- a-Si–S (4 at.% Si and 96 at.% S): ML-r2SCAN+rVV10 (remark: a learned potential made the glass) formation energy per atom -0.04 eV/atom
- amorphous W–Si alloy (86 at.% W and 14 at.% Si): ML-r2SCAN (remark: a learned potential made the glass) formation energy per atom 0.29 eV/atom
- a-ZnInGaZrOx (Zn:In:Ga:Zr = 53:23:21:3): ML-r2SCAN+rVV10 (remark: a learned potential made the glass) formation energy per atom -1.78 eV/atom
- amorphous Sn37La31Ta23Ni9 oxide: ML-r2SCAN+rVV10 (remark: a learned potential made the glass) formation energy per atom -2.74 eV/atom
- a-NbAlSiOx (Nb:Al:Si = 67:17:16): ML-r2SCAN+rVV10 (remark: a learned potential made the glass) formation energy per atom -2.90 eV/atom
- a-InSe (atomic ratio In:Se = 40:60): ML-r2SCAN+rVV10 (remark: a learned potential made the glass) formation energy per atom -0.58 eV/atom
- amorphous Ta46Ba23Sn19Al12 oxide: ML-r2SCAN+rVV10 (remark: a learned potential made the glass) formation energy per atom -2.93 eV/atom
- a-SiBLaOx (Si:B:La = 65:19:16): ML-r2SCAN+rVV10 (remark: a learned potential made the glass) formation energy per atom -3.02 eV/atom
- a-Ge–Sb–Te–Se (50 at.% Ge, 11 at.% Sb, 13 at.% Te and 26 at.% Se): ML-r2SCAN+rVV10 (remark: a learned potential made the glass) formation energy per atom 0.00 eV/atom
- a-As–Sb–Te–Se (20 at.% As, 40 at.% Sb, 15 at.% Te and 25 at.% Se): ML-r2SCAN+rVV10 (remark: a learned potential made the glass) formation energy per atom -0.01 eV/atom
- amorphous Fe36B45Pb19: ML-r2SCAN (remark: a learned potential made the glass) formation energy per atom 0.17 eV/atom
- a-C:H (36 at.% H, mass density 2.166 g cm⁻³): ML-r2SCAN+rVV10 (remark: a learned potential made the glass) formation energy per atom 0.25 eV/atom
- amorphous Ti80Al20 oxide: ML-r2SCAN+rVV10 (remark: a learned potential made the glass) formation energy per atom -3.29 eV/atom
- amorphous Y53Hf22Si11B14: ML-r2SCAN (remark: a learned potential made the glass) formation energy per atom -0.12 eV/atom
- amorphous Ge40Te40S20: ML-r2SCAN+rVV10 (remark: a learned potential made the glass) formation energy per atom -0.04 eV/atom
- a-BaTaTiGeOx (Ba:Ta:Ti:Ge = 32:29:25:14): ML-r2SCAN+rVV10 (remark: a learned potential made the glass) formation energy per atom -3.07 eV/atom